# Predictions of a model fitted to DFT for possibly hypothetical materials

crystal; space group; theory; result
NbWO6; C2/m, #12; ML-r2SCAN shifted to the HSE06 gap; coefficient of direct absorption for 589 nm light 0.3 per μm
Li2SrTe2O6; C2/m, #12; ML-r2SCAN+rVV10; hole density-of-states effective mass 4.2 mₑ
Y6Si5W4C6; Cmmm; ML-r2SCAN meta-GGA; stiffness coefficient c11 277 GPa
trichromium silicide; P6322, #182; ML-r2SCAN meta-GGA; ratio of bulk to shear moduli (K/G) 0.917